Values estimated by a neural network for known or invented materials

Within ML-r²SCAN+rVV10 shifted to the HSE06 gap, tetragonal KNaIn₂Cl₈ [I4̄m2] is found to have a refractive index at 589 nm of 1.69.